Li (111) grown on BaMg2Sb2 (0001), lattice match 3 was studied in ML-r2SCAN+rVV10 (remark: this method failed a lab check), where its work per unit area to separate the interface into two free surfaces equals 1.03 J m-2. Within ML-r2SCAN, a film of CaAl2 on c-BN (001) is found to have an interface energy E_int of 3.10 J m-2. Within ML-r2SCAN, NiTaAg2O4 (P2/m, no. 10) is found to have an estimated E_gap of 0.00 eV. the KNbO3–PbHfO3 heterointerface on a (001) NaNbO3 substrate was studied in an ML model of a dielectric-dependent hybrid with spin–orbit coupling (remark: this method failed a lab check), where its CBO (PbHfO3 − KNbO3) equals 0.94 eV.